Values estimated by a neural network for known or invented materials (not simulated directly).

With ML-HSE06+D3, we obtain for Hg₂Pb₃O₈ in C2/m a predicted bandgap of 0.76 eV. Calculations on LaTaN₃ in P2₁/c with ML-HSE yield a predicted bandgap of 1.59 eV. With ML-HSE, we obtain for NaCa14Ru(O2)16 in C2/m a predicted bandgap of 2.52 eV. With ML-HSE, we obtain for BaCo2GeO6 in P1 a predicted bandgap of 3.03 eV. Calculations on C₁₇H₁₈N₂O in P2₁ with ML-HSE yield a predicted bandgap of 4.25 eV. With ML-HSE, we obtain for GeSb₂O₅ in Cmc2₁ a predicted bandgap of 3.79 eV. With ML-HSE, we obtain for ZrSnSiO₆ in Pmna a predicted bandgap of 4.66 eV. With ML-HSE, we obtain for KErCu2Se2S in R-3m (remark: 4f levels left out) a predicted bandgap of 2.11 eV. Calculations on Be₂Al₄GeTiN₈ in P1 with ML-G0W0 with spin-orbit coupling yield a predicted bandgap of 5.26 eV. Calculations on Ba₄Y₇PaO₁₇ in Pnma with ML-HSE yield a predicted bandgap of 5.05 eV. With ML-HSE, we obtain for ordered ScAs₀.₈P₀.₂ in I4/m a predicted bandgap of 0.00 eV. With ML-HSE, we obtain for FrClF₃ in I4/mmm a predicted bandgap of 4.69 eV.